Provenance: each value below was estimated by a machine-learned model emulating the named method, and none was calculated or measured. Some random noise has been added.

When the Zn_C–Cu_i complex in diamond (carbon) is treated with estimated HSE06, the binding energy (positive if they attract) (between neutral defects) is 5.7 eV.
Turning to a pair made of interstitial Zn and interstitial Pd (Zn_i–Pd_i) in rutile GeO2, the estimated HSE06 E_bind (neutral pair from neutral constituents, positive = bound) amounts to 0.3 eV.
The binding energy (positive if they attract) (between neutral defects) for a vacancy of B next to interstitial Ag in h-BN (P63/mmc), according to estimated HSE06, is about 6.2 eV.
The estimated HSE06 data give the pairing energy (positive if bound) for neutral pair from neutral constituents for a defect pair of the vacancy and an interstitial Li atom (v_C–Li_i) in cubic diamond (C) as 5.60 eV.
For reference, the estimated HSE06 pair binding energy (neutral defects, energy cost of separating the pair) for the Mn-Zr pair (Mn(i)–Zr(i)) in cubic indium(III) oxide is -0.7 eV.
Entry for an interstitial Fe atom complexed with a F-on-O substitution (Fe_i–F_O) in monoclinic ZrO2: estimated HSE06 binding energy (positive if they attract) (between neutral defects) = -0.3 eV.
Within the estimated HSE06 approximation, the binding energy (energy cost of separating the pair) for neutral defects for C on N's site next to interstitial Ti in beta-Si3N4 (P63/m) takes the value 3.97 eV.
We consider a vacancy–Ti defect pair (V(Te)–Tiᵢ) in zincblende CdTe, for which the estimated HSE06 pair binding energy for neutral defects (positive = bound) is 1.9 eV.
For a vacancy of O next to interstitial H in alpha-SnO (P4/nmm), estimated HSE06 gives the binding energy (positive if they attract) (between neutral defects) as 1.6 eV.
With estimated HSE06, the association energy for neutral pair from neutral constituents (positive means attraction) for Si-site Pt paired with O-site S in alpha-quartz SiO2 (P3221) is about 2.60 eV.
